Surrogate-model predictions (not calculations).

amorphous As63Zn8Te29 | ML-r2SCAN+rVV10 (remark: a learned potential made the glass) | formation energy per atom: 0.06 eV/atom
CaHfN₂ [P4/nmm] | ML-HSEsol | εs: 22.4